Estimates, from a fitted model

For each compound: ML-estimated highest Raman-active frequency [cm⁻¹]; ML-estimated T_m [K]
Cs3 O8 V1 | 914, 846
ZrW9BrN13 | 817, 2271
Na2NiW2O8 | 919, 1397
Nb3CuSe6 | 307, 1507
Gd2 Ge5 Ti3 | 304, 1885
Mn3Na0.01Ag0.99N0.88 | 544, 1402
K4BaP2 | 225, 1017
rhombohedral K1 P2 Pr1 Se6 (R-3) | 446, 1056
Fe1 Ge2 O6 Rb1 | 918, 1355
Ga1 Ge1 H1 Sr1 | 1143, 979
MnBr | 216, 1045
Mg3Sb0.82Bi1.18 | 243, 1140
Mn2 O9 Ru2 Sr1 | 759, 1509
Ca1 Cl4 O10 | 1082, 460
Ge2H2O3 | 2121, 503
As4 Co1 Fe1 O12 | 897, 1182
Co1 S4 V2 | 397, 1518
Ga1 Pb1 Y1 | 191, 1294
CsTl0.36In0.54Br3 | 199, 773
Lu1 O4 S1 | 1140, 1522
NiBi2Se4 | 205, 1001
Co2.43Al0.57O4 | 711, 1909
CuSO2 | 949, 639
Ga2O2F3 | 831, 1412
Cs2 Hf3 La2 O10 | 742, 2356
Fe1 Ni2 O6 Sb1 | 698, 1739
O5 Rb1 Sb3 | 719, 934
CaTiCl6 | 377, 670
As1 Sc1 Si1 | 377, 1623
Rb1.52Cs0.48PtC2 | 1853, 1161
Cl1 O5 P1 Sn3 | 990, 875
LaAgTe2O8 | 788, 1319